Learned estimates of DFT results for real and hypothetical materials (not first-principles results):

compound, functional, remark, φBn [eV]
Sc(0001)/ML Bi2Se3 contact, ML-r²SCAN+rVV10 with HSE06 band edges, this method failed a lab check, -0.6
ZrTe2/ML HfS2 contact, ML-r²SCAN+rVV10 with HSE06 band edges, this method failed a lab check, 0.3
Rh(111)/ML PtSe2 contact, ML-r²SCAN+rVV10 with HSE06 band edges, this method failed a lab check, 1.2
IrTe2/ML HfSe2 contact, ML-r²SCAN+rVV10 with HSE06 band edges, this method failed a lab check, 0.3
NiSi2(110)/ML PdSe2 contact, ML-r²SCAN+rVV10 with HSE06 band edges, this method failed a lab check, 1.0
Cu(110)/ML phosphorene contact, ML-r²SCAN+rVV10 with HSE06 band edges, this method failed a lab check, 0.4
Cd(10-10)/ML PtSe2 contact, ML-r²SCAN+rVV10 with HSE06 band edges, this method failed a lab check, 0.7
monolayer ZrS3 on Cu(100), ML-r²SCAN+rVV10 with HSE06 band edges, this method failed a lab check, 0.2
In(101)/ML Bi2Te3 contact, ML-r²SCAN+rVV10 with HSE06 band edges, this method failed a lab check, -0.8
monolayer arsenene on Ru(10-11), ML-r²SCAN+rVV10 with HSE06 band edges, this method failed a lab check, 0.9
Cu(111)/ML ZrSe3 contact, ML-r²SCAN+rVV10 with HSE06 band edges, this method failed a lab check, 0.2
Zr(0001)/ML PdS2 contact, ML-r²SCAN+rVV10 with HSE06 band edges, this method failed a lab check, 1.4
Ni(100)/ML WSe2 contact, ML-r²SCAN+rVV10 with HSE06 band edges, this method failed a lab check, 0.8
Bi(0001)/ML HfS2 contact, ML-r²SCAN+rVV10 with HSE06 band edges, this method failed a lab check, 0.2
Os(0001)/ML WSSe (S side down) contact, ML-r²SCAN+rVV10 with HSE06 band edges, this method failed a lab check, 0.7
monolayer WSi2N4 on RhTe2, ML-r²SCAN+rVV10 with HSE06 band edges, this method failed a lab check, 2.0